Rough figures, taken from calculations and perturbed at random

With approximate r2SCAN, we obtain for interstitial B in Al (fcc) a migration enthalpy (in all three dimensions) of 0.65 eV. With approximate HSE06, we obtain for the +2 state of diffusing Be interstitials in quartz-type GeO2 a migration enthalpy (along [0 0 1]) of 0.62 eV. With approximate r2SCAN, we obtain for He on interstitial sites [0] in zinc-blende GaP a migration barrier (in all three dimensions) of 0.37 eV. With approximate r2SCAN, we obtain for the Pd interstitial in charge state +2 in monoclinic ZrO2 a rate-limiting migration barrier (within the (1 0 0) plane) of 3.15 eV. With approximate r2SCAN, we obtain for interstitial S atoms, q = -2 in polar orthorhombic HfO2 an activation energy for migration (along [0 0 1]) of 1.22 eV. Calculations on the -2 state of C on interstitial sites in La2O3 in P-3m1 (hexagonal) with approximate r2SCAN yield a kinetic barrier to long-range diffusion (within the (0 0 1) plane) of 2.11 eV. Calculations on the interstitial Pd atom carrying total charge +2 in wurtzite BeO with approximate r2SCAN yield a migration enthalpy (in all three dimensions) of 1.08 eV. With approximate r2SCAN, we obtain for interstitially diffusing Ge in charge state +2 in zinc-blende ZnSe a migration energy (in all three dimensions) of 0.6 eV.